Surrogate-model predictions

SnO (P4/nmm), Te migration by the interstitial mechanism, tetragonal, charge -2
functional: estimated DFT-HSE06
migration barrier: 0.69 eV

Al2O3 (R-3c), Cd migration by the vacancy mechanism, corundum, on Al's site, paired with a vacancy of Al, charge -4
functional: ML-DFT-r2SCAN
migration barrier: 2.49 eV

Y3Al5O12 (Ia-3d), I migration by the vacancy mechanism, garnet, on O's site, paired with a vacancy of O, charge +3
functional: ML-DFT-r2SCAN
migration barrier: 2.44 eV

cubic diamond (C), substitutional Sb atom complexed with Li at an interstitial site (Sb_C–Li_i)
functional: ML-DFT-HSE06
binding energy (positive if they attract) (Sb_C(+1) + Li_i(0) → Sb_C–Li_i(+1)): 1.21 eV

monoclinic HfO2 (P21/c), Cu on Hf's site next to Sr on Hf's site
functional: surrogate DFT-HSE06
binding energy (positive if they attract) (Cu_Hf(-1) + Sr_Hf(-1) → Cu_Hf–Sr_Hf(-2)): 1.37 eV

wurtzite GaN (P63mc), C substitutional on N complexed with a F substitutional on N (C_N–F_N)
functional: surrogate DFT-HSE06
binding energy (positive if they attract) (between neutral defects): 2.5 eV

rutile SnO2 (P42/mnm), Cl on O's site next to In on Sn's site
functional: ML-estimated DFT-HSE06
binding energy (positive if they attract) (Cl_O(+2) + In_Sn(+1) → Cl_O–In_Sn(+3)): 0.64 eV

CaF2 (Fm-3m), Sr on Ca's site next to interstitial Co
functional: estimated DFT-HSE06
remark: shallow levels aren't counted
transition level above valence band (+2/+1): 3.86 eV